Machine-learning estimates, not calculations

{"formula": "diamond cubic silicon", "sg": "Fd-3m, No. 227", "case": "Sb(Si)-Li(i)", "xc": "surrogate hybrid DFT (HSE06)", "binding energy (positive if they attract) (Sb_Si(+1) + Li_i(+1) → Sb_Si–Li_i(+2)) [eV]": -0.4}
{"formula": "HfZrO4", "sg": "Pc", "case": "Ag on Zr's site next to a vacancy of O, an ordered alloy", "xc": "surrogate hybrid DFT (HSE06)", "binding energy (positive if they attract) (between neutral defects) [eV]": 6.98}